Surrogate-model predictions

* wurtzite zinc oxide, Cl_i-Al_Zn pair: ML-HSE binding energy E_b for neutral defects (energy released on pairing) -0.62 eV